Rough figures, taken from calculations and perturbed at random.

We report the approximate HSE06 metastable charge-state transition level (0/1-) under the CBM for the H-N pair (H_i–N_i) in monoclinic HfO2 (remark: H_i–N_i can rearrange into a lower defect) as 1.66 eV.
For the metastable charge-state transition level (0/1-) under the CBM of the F-Nb pair (FO–NbHf) in monoclinic HfO2, approximate HSE06 yields about -0.02 eV.
Note on the F-vacancy pair (FO–VSi) in zircon (ZrSiO4) (remark: F_O–v_Si can rearrange into a lower defect): metastable charge-state transition level (0/1-) under the CBM with approximate HSE06 is about 3.52 eV.
For the C-Ti pair (CO–TiZr) in monoclinic ZrO2 (P21/c, #14), the metastable charge-state transition level (5+/4+) under the CBM expected from approximate HSE06 is 2.8 eV.
The entry for the Si-vacancy pair (SiHf–VZr) in ordered Hf0.5Zr0.5O2 (Pc, #7, ordered alloy) (remark: Si_Hf–v_Zr can rearrange into a lower defect) records the approximate HSE06 metastable charge-state transition level (2-/3-) under the CBM as about 3.70 eV.
For the metastable charge-state transition level (1-/2-) under the CBM for the F-Mg pair (FO–MgSc) in cubic Sc2O3 (Ia-3, #206) (remark: a level of F_O–Mg_Sc(-2) may be missing), the approximate HSE06 value is 0.5 eV.
Approximate HSE06 metastable charge-state transition level (2+/1+) under the CBM for N on O's site next to a vacancy of In in bixbyite In2O3 (Ia-3): 0.23 eV.
The approximate HSE06 data give the metastable charge-state transition level (4+/3+) under the CBM for the vacancy-vacancy pair (VO–VO) in rutile TiO2 (P42/mnm, #136) (remark: sensitive to the host's soft mode; v_O–v_O(+4) may not be converged) as 0.4 eV.
Evaluating the metastable charge-state transition level (1+/0) under the CBM for Sr on Hf's site next to Sr on Hf's site in HfO2 (Pca21) with approximate HSE06 gives about 5.36 eV.
If approximate HSE06 is used for the Ti-O pair (Ti_Zr–O_i) in monoclinic ZrO2 (P21/c, #14), the resulting metastable charge-state transition level (1-/2-) under the CBM is about 3.11 eV.
Approximate HSE06 | the Ge-Li pair (Ge_Si–Li_i) in alpha-quartz SiO2 | metastable charge-state transition level (1+/0) under the CBM | 1.91 eV
In the approximate HSE06 description of the Si-N pair (Si_Hf–N_i) in monoclinic HfO2, the metastable charge-state transition level (1+/0) under the CBM is 2.3 eV.
Question: For the S-Ti pair (SO–TiGa) in beta-Ga2O3 (remark: S_O–Ti_Ga(+5) may not be converged), what is the metastable charge-state transition level (5+/4+) under the CBM in approximate HSE06? Answer: 2.4 eV.
